PtTl/a-ZrO₂ / ML-r2SCAN (remark: a learned potential made the glass; this method failed a lab check) / EWF: 4.20 eV
monoclinic Ga₂Se₃ (gallium selenide) (space group P2₁/c, #14), (100) face / ML-r2SCAN+rVV10 / ionization potential: 6.02 eV
cubic Ti₃Cu₃O (titanium copper oxide) (space group Fd-3m, #227) / ML-r2SCAN (remark: without LO-TO splitting) / top zone-centre optical mode: 505 cm⁻¹
orthorhombic TiGe (titanium germanide) (space group Pnma, #62) / ML-r2SCAN / direction-averaged coefficient of linear thermal expansion (CLTE) at room temperature: 10.0 ×10⁻⁶ K⁻¹
Hf2V2O9 (space group Cmce), (110) surface / ML-r2SCAN+U / surface energy: 0.80 J m-2
monoclinic Tm₃AlO₆ (thulium aluminum oxide) (space group P2/c, #13) / ML-r2SCAN0 (remark: 4f levels left out) / estimated electronic band gap: 7.35 eV
orthorhombic Pd₂Si (palladium silicide) (space group Pnnm, #58), (110) face / an ML model of the study of adsorption in HSE06 (starting from r2SCAN's structures) / C adsorption energy (HSE06): 3.68 eV
Sb(0001) on YF₃(111) (β-YF3 type) / ML-r2SCAN+rVV10 (remark: this method failed a lab check) / work of separation: 0.26 J m-2
Fe2V2O7 (space group C2/m), Fe migration by the vacancy mechanism, charge: 2, path: the easiest / ML-r2SCAN+U on a learned potential's paths / diffusion barrier: 0.90 eV
KCe(CO3)2 (space group C2/c), at 300 K / ML-r2SCAN+U / lattice thermal conductivity without isotope scattering: 1.54 W m⁻¹ K⁻¹
PtC6N4H12Cl2 (space group P-1) / ML-DD-r2SCANH with spin-orbit coupling / estimated electronic band gap: 5.45 eV
Y2O3 (space group Pnma), Mg on Y's site, in the growth that favours it most / ML-r2SCAN with HSE06 band edges (remark: further charges may be stable) / midgap formation energy: 0.87 eV